Zn₅Ge₂ [Cmcm, #63] by ML-r2SCAN → ρλ figure of merit along the worst transport axis 20.6 ×10⁻¹⁶ Ω m²